Estimates for ideal, clean interfaces

Calculations on F-43m GaP(111)A on Pnnm RuP2(010) with ML-estimated r²SCAN+rVV10 yield a W_sep of 1.56 J m⁻². Calculations on Pt2Te3(0001) grown on Rb2S(111) with ML-estimated r²SCAN+rVV10 (remark: this method failed a lab check: work of separation) yield a W_sep of 0.26 J m⁻².